Calculated results with some random noise added

- bixbyite In2O3 [Ia-3], Ga on the In site next to a F_i interstitial: approximate HSE06 (remark: Ga_In–F_i(+2) can rearrange into a lower defect; Ga_In–F_i(+1) can rearrange into a lower defect; Ga_In–F_i(+1) is lower with its parts further apart; Ga_In–F_i can rearrange into a lower defect) (+2/+1) level measured from the valence band maximum -0.19 eV
- α-Al2O3, La at an Al site beside Ge replacing an Al atom: approximate HSE06 +1/-1 level, VBM-referenced 5.51 eV